Surrogate-model predictions for known or invented materials (not calculations).

Within ML-r2SCAN, RhBi on ZnO(10-10) is found to have an interface energy of 1.10 J/m². Within ML-r2SCAN, ZrOs on InP(001) is found to have an interface energy of 0.19 J/m². Within ML-r2SCAN, the ZrIr3/GaP (100) interface is found to have an interface energy of 0.34 J/m². Within ML-r2SCAN, the Au5Sn/β-Ga2O3 (001) interface is found to have an interface energy of 1.01 J/m². Within ML-r2SCAN, MoNi3 on β-Ga2O3(-201) is found to have an interface energy of 2.06 J/m². Ni2Si on AlGaN2(10-10) was studied in ML-r2SCAN, where its interface energy equals 2.00 J/m². Within ML-r2SCAN, LaPb3 on InGaAs2(110) is found to have an interface energy of 0.00 J/m². Within ML-r2SCAN, the Pt3Pb/CdZnTe2 (001) interface is found to have an interface energy of 0.23 J/m². Within ML-r2SCAN, the Zr2Si/InGaAs2 (110) interface is found to have an interface energy of 0.27 J/m². Within ML-r2SCAN, CaAu5 on AlP(001) is found to have an interface energy of 0.30 J/m². Within ML-r2SCAN, the ScGa2/InP (110) interface is found to have an interface energy of 0.26 J/m². Within ML-r2SCAN, Yb3Ge5 on AlGaN2(0001) is found to have an interface energy of 1.36 J/m². Within ML-r2SCAN, the Nb3Sn/AlGaAs2 (001) interface is found to have an interface energy of 0.62 J/m². LaPt2 on Cd2SeTe(001) was studied in ML-r2SCAN, where its interface energy equals -0.20 J/m². Within ML-r2SCAN, the NbRh/ZnSe (001) interface is found to have an interface energy of 0.81 J/m². ZrNi on InAlAs2(001) was studied in ML-r2SCAN, where its interface energy equals -0.07 J/m². Within ML-r2SCAN, the YAu/CdZnTe2 (001) interface is found to have an interface energy of -0.44 J/m². the Ti5Ge3/β-Ga2O3 (100) interface was studied in ML-r2SCAN, where its interface energy equals -1.85 J/m². Within ML-r2SCAN, the YIr/AlAs (001) interface is found to have an interface energy of 0.01 J/m². Within ML-r2SCAN, the Mg2Au/Si (111) interface is found to have an interface energy of 0.76 J/m². Within ML-r2SCAN, the TiZn2/In2AsP (001) interface is found to have an interface energy of 0.29 J/m². Within ML-r2SCAN, the FeAl/CdTe (001) interface is found to have an interface energy of 0.93 J/m². Within ML-r2SCAN, the TiCr2/ZnSe (001) interface is found to have an interface energy of 0.46 J/m². Within ML-r2SCAN, the ScAl3/ZnSe (110) interface is found to have an interface energy of 0.15 J/m².